Zr<sub>3</sub>Nb<sub>9</sub>Ni<sub>2</sub>C<sub>2</sub>O<sub>6</sub> [Cmcm] by ML-r2SCAN → mean linear thermal expansion at 300 K 6.6 ppm/K
O<sub>3</sub>Rh [Pm-3n] by ML-r2SCAN, quasi-harmonic to first order → mean linear thermal expansion at 300 K by r2SCAN 7.6 10⁻⁶/K
C<sub>12</sub>H<sub>30</sub>IKN<sub>6</sub>O<sub>6</sub> [R-3] by ML-r2SCAN → mean linear thermal expansion at 300 K 25.2 ppm/K
YIr<sub>3</sub>Ge<sub>7</sub> [R-3c] by ML-r2SCAN, quasi-harmonic to first order → mean linear thermal expansion at 300 K by r2SCAN 8.8 10⁻⁶/K
YZn<sub>2</sub>MoO<sub>6</sub> [P-1] by ML-r2SCAN, quasi-harmonic to first order → mean linear thermal expansion at 300 K by r2SCAN 6.5 10⁻⁶/K
Mg<sub>2</sub>GeSiSb<sub>4</sub> [I-4] by ML-r2SCAN, quasi-harmonic to first order → mean linear thermal expansion at 300 K by r2SCAN 5.6 10⁻⁶/K
Y<sub>6</sub>CTe<sub>5</sub> [C2/m] by ML-r2SCAN → mean linear thermal expansion at 300 K 12.1 ppm/K
Ba<sub>2</sub>La<sub>3</sub>BeNbO<sub>10</sub> [P2<sub>1</sub>/c] by ML-r2SCAN, quasi-harmonic to first order → mean linear thermal expansion at 300 K by r2SCAN 11.4 10⁻⁶/K